Properties predicted by machine learning for materials that may not exist.

a cubic AlP(110)/hexagonal BeO(11-20) stack was studied in ML-r2SCAN+rVV10 with HSE06 band edges, where its valence offset (film less substrate) equals 3.61 eV.

Ca on Sc's site in Sc4CO4 in Cmc21 (in the growth that favours it most) was studied in ML-r2SCAN with HSE06 band edges (remark: further charges may be stable), where its formation energy with Fermi level in mid gap equals 1.87 eV.

Within ML-DFT-PBEsol, Ag3Ta4Tc16Zn in P3m1, trigonal is found to have a bulk modulus of 259 GPa.

A neutral N-site vacancy (V_N) in Hf6N5 in C2/m, monoclinic (N-rich) was studied in ML-DFT-r2SCAN, where its defect formation energy equals 3.55 eV.